| formula | space group | method | result |
|---|---|---|---|
| Rb2SrZn2Se4 | C2/m | ML-r²SCAN with spin–orbit coupling | r2SCAN+SOC band gap 2.1 eV |
| Y$_{2}$Hf$_{2}$O$_{5}$S$_{2}$ | I4/mmm | ML-r²SCAN shifted to the HSE06 gap | direct optical absorption onset E$_{onset}$ at 1 μm⁻¹ 4.2 eV |